Q: What does ML-HSE06+SOC give for the Ge$_{0.90625}$Si$_{0.09375}$/In$_{0.25}$Al$_{0.25}$Ga$_{0.5}$As$_{0.6875}$Sb$_{0.3125}$ interface on a (001) GaAs substrate (remark: this method failed a lab check)?
A: The VBO (Si$_{0.09375}$Ge$_{0.90625}$ relative to In$_{0.25}$Al$_{0.25}$Ga$_{0.5}$As$_{0.6875}$Sb$_{0.3125}$) is 0.09 eV.

Task: estimate the ML-HSE06+SOC result for the CdSe$_{0.0625}$S$_{0.9375}$/Al$_{0.3125}$In$_{0.6875}$P interface on a (001) GaAs substrate (remark: this method failed a lab check).
Answer: VBO (CdS$_{0.9375}$Se$_{0.0625}$ relative to In$_{0.6875}$Al$_{0.3125}$P) -0.72 eV

Q: What does ML-HSE06+SOC give for In0.9375Ga0.0625As0.125P0.875/AlAs0.3125Sb0.6875 on InP(110) (remark: this method failed a lab check)?
A: The VBO (In$_{0.9375}$Ga$_{0.0625}$As$_{0.125}$P$_{0.875}$ relative to AlAs$_{0.3125}$Sb$_{0.6875}$) is -0.60 eV.

Task: estimate the ML-HSE06+SOC result for the InP$_{0.8125}$As$_{0.1875}$/Cd$_{0.9375}$Mg$_{0.0625}$S$_{0.9375}$Te$_{0.0625}$ interface on a (001) In$_{0.375}$Al$_{0.625}$As substrate (remark: this method failed a lab check).
Answer: VBO (InAs$_{0.1875}$P$_{0.8125}$ relative to Cd$_{0.9375}$Mg$_{0.0625}$S$_{0.9375}$Te$_{0.0625}$) 0.80 eV

Q: What does ML-HSE06+SOC give for In0.5625Ga0.4375As/Hg0.25Cd0.75S0.375Se0.4375Te0.1875 on In0.375Ga0.625As(001) (remark: this method failed a lab check)?
A: The VBO (In$_{0.5625}$Ga$_{0.4375}$As relative to Hg$_{0.25}$Cd$_{0.75}$S$_{0.375}$Se$_{0.4375}$Te$_{0.1875}$) is 0.40 eV.

Task: estimate the ML-HSE06+SOC result for AlAs0.4375Sb0.5625/In0.875Al0.125As0.5Sb0.5 on CdSe(001) (remark: this method failed a lab check).
Answer: VBO (AlAs$_{0.4375}$Sb$_{0.5625}$ relative to In$_{0.875}$Al$_{0.125}$As$_{0.5}$Sb$_{0.5}$) -0.39 eV

Q: What does ML-HSE06+SOC give for the In$_{0.125}$Al$_{0.25}$Ga$_{0.625}$P/In$_{0.625}$Ga$_{0.375}$As$_{0.125}$P$_{0.875}$ interface on a (001) GaAs substrate (remark: this method failed a lab check)?
A: The VBO (In$_{0.125}$Al$_{0.25}$Ga$_{0.625}$P relative to In$_{0.625}$Ga$_{0.375}$As$_{0.125}$P$_{0.875}$) is -0.15 eV.

Q: What does ML-HSE06+SOC give for the CdS$_{0.25}$Se$_{0.0625}$Te$_{0.6875}$/Cd$_{0.9375}$Zn$_{0.0625}$Te interface on a (110) Hg$_{0.4375}$Mg$_{0.5625}$Te substrate (remark: this method failed a lab check)?
A: The VBO (CdS$_{0.25}$Se$_{0.0625}$Te$_{0.6875}$ relative to Zn$_{0.0625}$Cd$_{0.9375}$Te) is -0.16 eV.

Task: estimate the ML-HSE06+SOC result for the In$_{0.9375}$Ga$_{0.0625}$As$_{0.9375}$Sb$_{0.0625}$/AlSb$_{0.8125}$As$_{0.1875}$ interface on a (001) MgS substrate (remark: this method failed a lab check).
Answer: VBO (In$_{0.9375}$Ga$_{0.0625}$As$_{0.9375}$Sb$_{0.0625}$ relative to AlAs$_{0.1875}$Sb$_{0.8125}$) -0.11 eV

Task: estimate the ML-HSE06+SOC result for the Ga$_{0.3125}$Al$_{0.6875}$As/GaSb$_{0.5}$As$_{0.5}$ interface on a (001) GaAs substrate (remark: this method failed a lab check).
Answer: VBO (Al$_{0.6875}$Ga$_{0.3125}$As relative to GaAs$_{0.5}$Sb$_{0.5}$) -1.06 eV

Task: estimate the ML-HSE06+SOC result for InP/GaAs0.9375P0.0625 on InAs(001) (remark: this method failed a lab check).
Answer: VBO (InP relative to GaAs$_{0.9375}$P$_{0.0625}$) -0.57 eV

Q: What does ML-HSE06+SOC give for the Ga$_{0.125}$Al$_{0.875}$Sb/GaSb$_{0.8125}$As$_{0.1875}$ interface on a (001) GaSb substrate (remark: this method failed a lab check)?
A: The VBO (Al$_{0.875}$Ga$_{0.125}$Sb relative to GaAs$_{0.1875}$Sb$_{0.8125}$) is -0.36 eV.

Task: estimate the ML-HSE06+SOC result for the Ga$_{0.0625}$In$_{0.9375}$As/In$_{0.625}$Al$_{0.0625}$Ga$_{0.3125}$As interface on a (001) GaSb substrate (remark: this method failed a lab check).
Answer: VBO (In$_{0.9375}$Ga$_{0.0625}$As relative to In$_{0.625}$Al$_{0.0625}$Ga$_{0.3125}$As) -0.07 eV

Q: What does ML-HSE06+SOC give for the Mg$_{0.75}$Hg$_{0.25}$Se/Cd$_{0.375}$Mg$_{0.625}$S$_{0.25}$Se$_{0.375}$Te$_{0.375}$ interface on a (001) Hg$_{0.625}$Cd$_{0.375}$S substrate (remark: this method failed a lab check)?
A: The VBO (Hg$_{0.25}$Mg$_{0.75}$Se relative to Cd$_{0.375}$Mg$_{0.625}$S$_{0.25}$Se$_{0.375}$Te$_{0.375}$) is -0.57 eV.

Q: What does ML-HSE06+SOC give for the GaN/Mg$_{0.0625}$Cd$_{0.125}$Zn$_{0.8125}$O interface on a (10$\bar{1}$0) ZnO substrate (remark: this method failed a lab check)?
A: The VBO (GaN relative to Mg$_{0.0625}$Cd$_{0.125}$Zn$_{0.8125}$O) is 0.00 eV.

Task: estimate the ML-HSE06+SOC result for InAs0.125Sb0.875/Hg0.3125Mg0.6875S0.5Te0.5 on InAs(001) (remark: this method failed a lab check).
Answer: VBO (InAs$_{0.125}$Sb$_{0.875}$ relative to Hg$_{0.3125}$Mg$_{0.6875}$S$_{0.5}$Te$_{0.5}$) 1.45 eV

Task: estimate the ML-HSE06+SOC result for Hg0.6875Cd0.0625Mg0.25S0.6875Te0.3125/In0.125Al0.75Ga0.125As0.0625P0.0625Sb0.875 on GaSb(001) (remark: this method failed a lab check).
Answer: VBO (Hg$_{0.6875}$Cd$_{0.0625}$Mg$_{0.25}$S$_{0.6875}$Te$_{0.3125}$ relative to In$_{0.125}$Al$_{0.75}$Ga$_{0.125}$As$_{0.0625}$P$_{0.0625}$Sb$_{0.875}$) -0.65 eV

Q: What does ML-HSE06+SOC give for the In$_{0.9375}$Ga$_{0.0625}$P$_{0.5625}$Sb$_{0.4375}$/In$_{0.5}$Al$_{0.1875}$Ga$_{0.3125}$As$_{0.5}$Sb$_{0.5}$ interface on a (001) InAs substrate (remark: this method failed a lab check)?
A: The VBO (In$_{0.9375}$Ga$_{0.0625}$P$_{0.5625}$Sb$_{0.4375}$ relative to In$_{0.5}$Al$_{0.1875}$Ga$_{0.3125}$As$_{0.5}$Sb$_{0.5}$) is -0.04 eV.

Task: estimate the ML-HSE06+SOC result for the AlSb$_{0.9375}$P$_{0.0625}$/InP$_{0.375}$As$_{0.625}$ interface on a (001) GaSb substrate (remark: this method failed a lab check).
Answer: VBO (AlP$_{0.0625}$Sb$_{0.9375}$ relative to InAs$_{0.625}$P$_{0.375}$) 0.23 eV

Task: estimate the ML-HSE06+SOC result for In0.9375Al0.0625As/In0.375Al0.5625Ga0.0625As on InP(001) (remark: this method failed a lab check).
Answer: VBO (In$_{0.9375}$Al$_{0.0625}$As relative to In$_{0.375}$Al$_{0.5625}$Ga$_{0.0625}$As) 0.35 eV

Q: What does ML-HSE06+SOC give for In0.875Al0.125As0.5625P0.4375/In0.4375Al0.375Ga0.1875P on InP(001) (remark: this method failed a lab check)?
A: The VBO (In$_{0.875}$Al$_{0.125}$As$_{0.5625}$P$_{0.4375}$ relative to In$_{0.4375}$Al$_{0.375}$Ga$_{0.1875}$P) is 0.24 eV.

Q: What does ML-HSE06+SOC give for the In$_{0.375}$Ga$_{0.625}$As$_{0.375}$Sb$_{0.625}$/AlSb interface on a (001) InAs substrate (remark: this method failed a lab check)?
A: The VBO (In$_{0.375}$Ga$_{0.625}$As$_{0.375}$Sb$_{0.625}$ relative to AlSb) is 0.27 eV.

Task: estimate the ML-HSE06+SOC result for In0.875Ga0.125P/GaAs on Al0.5625Ga0.4375P(001) (remark: this method failed a lab check).
Answer: VBO (In$_{0.875}$Ga$_{0.125}$P relative to GaAs) -0.34 eV

Task: estimate the ML-HSE06+SOC result for In0.3125Al0.5625Ga0.125P/In0.625Al0.375As on InP(001) (remark: this method failed a lab check).
Answer: VBO (In$_{0.3125}$Al$_{0.5625}$Ga$_{0.125}$P relative to In$_{0.625}$Al$_{0.375}$As) -0.31 eV